Estimates for ideal, clean interfaces

Calculations on Nb3Al2C (100) on top of HfC (100) with surrogate r2SCAN+rVV10 yield a work of separation of 3.31 J/m².
With surrogate r2SCAN+rVV10, we obtain for TaN (10-10) (P-6m2) on top of Ba3MgNb2O9 (01-11) (remark: this method failed a lab check: work of separation) a work of separation of 1.8 J/m².
Calculations on Fddd RuGa2(001) on P4/nmm LaCuOSe(101) with surrogate r2SCAN+rVV10 yield a work of separation of 1.39 J/m².
With surrogate r2SCAN+rVV10, we obtain for Fm-3m ScSe(100) on R32 Ni3Se2(10-11) a work of separation of 1.3 J/m².
Calculations on Ag (111) on top of BiNbO4 (010) with surrogate r2SCAN+rVV10 (remark: this method failed a lab check: work of separation) yield a work of separation of 0.5 J/m².
Calculations on LaSeF (10-10) on top of NdOBr (001) with surrogate r2SCAN+rVV10 yield a work of separation of 0.5 J/m².
With surrogate r2SCAN+rVV10, we obtain for Ni3S2 (10-11) on top of In4Se3 (100) (remark: this method failed a lab check: work of separation) a work of separation of 1.02 J/m².
Calculations on Ti2GaN (0001) on top of Ar (110) with surrogate r2SCAN+rVV10 (remark: this method failed a lab check: work of separation) yield a work of separation of 0.17 J/m².
With surrogate r2SCAN+rVV10, we obtain for Cu2SnTe3 (101) on top of Ru7B3 (0001) a work of separation of 2.99 J/m².
Calculations on Bi2TeO6 (010) on top of RbLaO2 (10-14) with surrogate r2SCAN+rVV10 yield a work of separation of 1.25 J/m².
Calculations on Pd3Sn (111) on top of Cr (111) with surrogate r2SCAN+rVV10 yield a work of separation of 3.36 J/m².
With surrogate r2SCAN+rVV10, we obtain for Ca (111) on MoO3 (100) (molybdite type) (remark: this method failed a lab check: a work of adhesion's change between two substrates) a work of separation of 4.07 J/m².
Calculations on I41/amd CaCrO4(110) on Pna21 ZnGeN2(100) with surrogate r2SCAN+rVV10 yield a work of separation of 0.92 J/m².
Calculations on PrB6 (111) on top of Pd (100) with surrogate r2SCAN+rVV10 yield a work of separation of 3.09 J/m².
With surrogate r2SCAN+rVV10, we obtain for I4/mcm V5Si3(100) on Fm-3m Ir(111) a work of separation of 5.61 J/m².
Calculations on K (110) on TaC (110) (rock salt type) with surrogate r2SCAN+rVV10 (remark: this method has passed no lab check, and failed one on pairs that react) yield a work of separation of 1.33 J/m².
Calculations on C2/m HgCdO2(11-1) on Immm CsS(010) with surrogate r2SCAN+rVV10 yield a work of separation of 0.51 J/m².
Calculations on NbIr (100) on top of InGaO3 (11-20) with surrogate r2SCAN+rVV10 (remark: this method failed a lab check: work of separation) yield a work of separation of 2.87 J/m².
With surrogate r2SCAN+rVV10, we obtain for NbB (111) on top of rhombohedral MoS2 (0001) (remark: this method failed a lab check: work of separation) a work of separation of 1.05 J/m².
With surrogate r2SCAN+rVV10, we obtain for Ni (001) on N-terminated TaN (0001) (tungsten carbide structure) (remark: this method has passed no lab check, and failed one on pairs that react) a work of separation of 4.1 J/m².
Calculations on ThNi2 (0001) on top of Ti3Se4 (10-10) with surrogate r2SCAN+rVV10 yield a work of separation of 2.15 J/m².
With surrogate r2SCAN+rVV10, we obtain for P21/m HfSe3(001) on Fm-3m KH(100) a work of separation of 0.32 J/m².
With surrogate r2SCAN+rVV10, we obtain for Cmcm YSi(010) on Fm-3m Pd(100) a work of separation of 3.71 J/m².
Calculations on V3Ge (111) on top of Ti3B4 (001) with surrogate r2SCAN+rVV10 yield a work of separation of 4.31 J/m².
Calculations on CdBr2 (0001) [4H polytype] on top of ZrSiO4 (100) with surrogate r2SCAN+rVV10 yield a work of separation of 0.24 J/m².
Calculations on P-3m1 Sc2C(0001) on P212121 BaGeO3(001) with surrogate r2SCAN+rVV10 (remark: this method failed a lab check: work of separation) yield a work of separation of 1.08 J/m².
With surrogate r2SCAN+rVV10, we obtain for ScB2 (0001) on top of Ac2O3 (0001) (remark: this method failed a lab check: work of separation) a work of separation of 2.07 J/m².
With surrogate r2SCAN+rVV10, we obtain for P4/mbm V3B2(110) on I4/mcm CoSn2(101) a work of separation of 3.86 J/m².
With surrogate r2SCAN+rVV10, we obtain for Al (001) on MoC (10−10) (tungsten carbide type) (remark: this method has passed no lab check, and failed one on pairs that react) a work of separation of 3.63 J/m².
Calculations on P3121 GaPO4(10-12) on Pbam Bi2Al4O9(100) with surrogate r2SCAN+rVV10 yield a work of separation of 0.57 J/m².
With surrogate r2SCAN+rVV10, we obtain for Pm-3m VRh3(100) on Fm-3m TaN(100) a work of separation of 3.68 J/m².
With surrogate r2SCAN+rVV10, we obtain for LaPt2 (111) on top of ZrS2 (0001) (remark: this method failed a lab check: work of separation) a work of separation of 1.62 J/m².